Estimates, from a fitted model

For each compound: ML-estimated hardness [GPa]; ML-estimated compression modulus [GPa]; ML-estimated Debye temperature [K]; ML-estimated formation enthalpy [eV/atom]; ML-estimated volume per atom [Å³ per atom]
Zr2SiC | 6.2 160 531 -0.9 15.71
Ba2ZrAg2Se5 | 1.5 48 200 -1.5 26.4
Ba4Mg2Ge3 | 2.1 31 198 -0.57 31.9
Hf1.8Ni2Sn1.2 | 8 150 315 -0.61 16.74
SmFe2Si2 | 7.0 120 425 -0.59 15.71
CoH2S4Se | 2.0 21 245 -0.23 17.56
Pd4C | 3.7 180 261 0.04 13.02
AlSi3 [P4/mbm] | 6.2 90 522 0.04 17.55
La0.49Ho2.51NbO7 | 9 140 435 -3.6 13.40
Ca7CuIr2O12 | 7.4 130 387 -2.4 12.42
Ti0.49Zr0.51B2 | 24 240 1039 -1.1 9.38
Fe2PtS3 | 2.5 69 278 -0.50 17.16
Pr0.98BeAs0.02 | 2.4 50 270 -0.11 21.8
CuCMoW | 9 260 392 0.00 12.23
Pr3Cd | 0.9 36 157 -0.22 31.1
LaVSi4 | 8 120 481 -0.53 17.35
Ni3Re7 [P63mc] | 8 330 419 -0.08 13.50
Cr3As | 8 130 430 -0.25 12.91
GdRhAs | 4.8 110 239 -1.2 19.34
YMo4S8 | 6.4 100 382 -1.2 18.09
Zr0.57Nb0.43C | 28 250 726 -0.9 12.04
Ce3Yb4Ni9B3Ge2 | 6.0 100 263 -0.58 15.99
Zr0.75Ti0.25Al4C4 | 11 170 739 -0.46 11.60
Pr5Ni3 | 2.3 45 163 -0.26 25.2
Sr2B5IO9 | 5.1 60 401 -2.8 13.07
Ga4GeC4 [P63mc] | 9 130 516 0.17 13.22
C0.6Si0.4 [P63/mmc] | 34 140 873 0.02 10.55
BaAl2SnS6 | 3.5 34 262 -1.4 24.2
Sr0.98Ba0.02Sn2As2 | 2.8 50 237 -0.59 27.4
SrNb10Ge7 | 9 150 403 -0.50 17.53
FeLaNi | 3.6 75 197 -0.17 18.51
sodium digermanate | 3.9 56 412 -2.0 13.84